{"compound": "Na₅TcO₆", "space_group": "Cm, monoclinic", "method": "ML-r2SCAN", "shear modulus [GPa]": 32}
{"compound": "NiTe₆O₁₃", "space_group": "R3̄, rhombohedral", "method": "ML-r2SCAN+U", "shear modulus [GPa]": 32}
{"compound": "Ca₂Rh₃P₃", "space_group": "Pmmn, orthorhombic", "method": "ML-r2SCAN", "shear modulus [GPa]": 61}
{"compound": "NaAu₂Zn₄", "space_group": "P4₂/mnm, tetragonal", "method": "ML-r2SCAN", "shear modulus [GPa]": 20}
{"compound": "Ba₅YTe₆", "space_group": "C2/m, monoclinic", "method": "ML-r2SCAN+rVV10", "shear modulus [GPa]": 21}
{"compound": "TiSbO4", "space_group": "C2/m", "method": "ML-r2SCAN+rVV10", "shear modulus [GPa]": 83}
{"compound": "LaNb14In6Ni18Ru7", "space_group": "P4/mbm", "method": "ML-r2SCAN", "shear modulus [GPa]": 72}
{"compound": "Ni2TeO5", "space_group": "C2/c", "method": "ML-r2SCAN", "shear modulus [GPa]": 77}
{"compound": "Ca₆PdGa₅", "space_group": "P4̄m2, tetragonal", "method": "ML-r2SCAN", "shear modulus [GPa]": 24}
{"compound": "Sr₂₄VW₇O₄₈", "space_group": "P1, triclinic", "method": "ML-r2SCAN", "shear modulus [GPa]": 48}
{"compound": "SrNi₄O₈", "space_group": "R3̄m, rhombohedral", "method": "ML-r2SCAN", "shear modulus [GPa]": 52}
{"compound": "La₃Pd₂Ga", "space_group": "Cmcm, orthorhombic", "method": "ML-r2SCAN", "shear modulus [GPa]": 14}
{"compound": "La3Be3Ge2SbO14", "space_group": "P-1", "method": "ML-r2SCAN", "shear modulus [GPa]": 64}
{"compound": "SrRh₂Zn₄", "space_group": "P3̄m1, trigonal", "method": "ML-r2SCAN", "shear modulus [GPa]": 26}
{"compound": "Cs4PH2Br3", "space_group": "Fmm2", "method": "ML-r2SCAN", "shear modulus [GPa]": 5}
{"compound": "AuBaIn2", "space_group": "Fm-3m", "method": "ML-r2SCAN", "shear modulus [GPa]": 12}